RbBeF3 in P212121
functional: ML-r²SCAN
binding energy E_pol of a hole polaron: 493 meV